Estimates for ideal, clean interfaces

P4/mmm CoPt(100) on R-3m KLuS2(10-14) by ML-r2SCAN+rVV10 (remark: this method failed a lab check: work of separation) -> ideal work of separation (W_sep) 1.3 J m⁻²
V3B4 (001) (Immm)/V (110) (Im-3m) stack by ML-r2SCAN+rVV10 -> ideal work of separation (W_sep) 5.6 J m⁻²
PdTe (10-10) (P6_3/mmc)/LaP (100) (Fm-3m) stack by ML-r2SCAN+rVV10 (remark: this method failed a lab check: work of separation) -> ideal work of separation (W_sep) 0.9 J m⁻²
I-42d CdSnAs2(101) on P42/mnm MgF2(100) by ML-r2SCAN+rVV10 -> ideal work of separation (W_sep) 0.3 J m⁻²
interface between Pt (001) and FeSi-type RhSi (001) by ML-r2SCAN+rVV10 (remark: this method has passed no lab check, and failed one on pairs that react) -> separation work 3.7 J m⁻²
MoGe2 (001) (Pnma)/Zn2V2O7 (021) (C2/m) stack by ML-r2SCAN+rVV10 (remark: this method failed a lab check: work of separation) -> ideal work of separation (W_sep) 1.8 J m⁻²
Ca (110) (Fm-3m)/Nb3Ge (100) (Pm-3n) stack by ML-r2SCAN+rVV10 -> ideal work of separation (W_sep) 2 J m⁻²
Hf5Ge3 (0001) (P6_3/mcm)/Zr5Si3 (0001) (P6_3/mcm) stack by ML-r2SCAN+rVV10 -> ideal work of separation (W_sep) 4.5 J m⁻²
MgAu (111) (Pm-3m)/Nb2AlC (0001) (P6_3/mmc) stack by ML-r2SCAN+rVV10 -> ideal work of separation (W_sep) 3.2 J m⁻²
Sr3SnO (110) (Pm-3m)/LiAlGe (110) (F-43m) stack by ML-r2SCAN+rVV10 (remark: this method failed a lab check: work of separation) -> ideal work of separation (W_sep) 0.8 J m⁻²
Cmce CoGe2(201) on Pnma SrNbO3(100) by ML-r2SCAN+rVV10 -> ideal work of separation (W_sep) 2.2 J m⁻²
BaMoO3 (110) (Pm-3m)/InGaP2 (100) (P-4m2) [zincblende (110)] stack by ML-r2SCAN+rVV10 (remark: this method failed a lab check: work of separation) -> ideal work of separation (W_sep) 1.3 J m⁻²
Ta2C (0001) (P-3m1)/YIr2 (111) (Fd-3m) stack by ML-r2SCAN+rVV10 -> ideal work of separation (W_sep) 4.6 J m⁻²
Co (10-10) (P6_3/mmc)/AlN (10-10) (P6_3mc) stack by ML-r2SCAN+rVV10 (remark: this method failed a lab check: work of separation) -> ideal work of separation (W_sep) 2.3 J m⁻²
ZrB2 (0001) (P6/mmm)/Al (100) (Fm-3m) stack by ML-r2SCAN+rVV10 -> ideal work of separation (W_sep) 3.9 J m⁻²
AuBr (001) (P4_2/ncm)/K3As (0001) (P6_3/mmc) stack by ML-r2SCAN+rVV10 -> ideal work of separation (W_sep) 0.7 J m⁻²
interface between Pt (001) and rock salt-type HfC (001) by ML-r2SCAN+rVV10 (remark: this method has passed no lab check, and failed one on pairs that react) -> separation work 4 J m⁻²
ZrGe2 (010) (Cmcm)/Na (100) (Im-3m) stack by ML-r2SCAN+rVV10 -> ideal work of separation (W_sep) 1.3 J m⁻²
LaS (100) (Fm-3m)/Cr2AlC (10-10) (P6_3/mmc) stack by ML-r2SCAN+rVV10 -> ideal work of separation (W_sep) 1.3 J m⁻²
Fd-3m ZrMo2(110) on Pnnm In4Te3(010) by ML-r2SCAN+rVV10 (remark: this method failed a lab check: work of separation) -> ideal work of separation (W_sep) 1.9 J m⁻²
Au(111) on HfO2(101) (tetragonal zirconia structure) by ML-r2SCAN+rVV10 (remark: this method failed a lab check: a work of adhesion's change between two substrates) -> separation work 0.7 J m⁻²
IrSi (101) (Pnma)/MoGe2 (001) (Pnma) stack by ML-r2SCAN+rVV10 -> ideal work of separation (W_sep) 3.2 J m⁻²
Cmcm YSi(001) on P-1 HfZrO4(001) [baddeleyite (001)] by ML-r2SCAN+rVV10 (remark: this method failed a lab check: work of separation) -> ideal work of separation (W_sep) 1.8 J m⁻²
Ta2Te3 (20-1) (C2/m)/Li2S (111) (Fm-3m) stack by ML-r2SCAN+rVV10 (remark: this method failed a lab check: work of separation) -> ideal work of separation (W_sep) 0.3 J m⁻²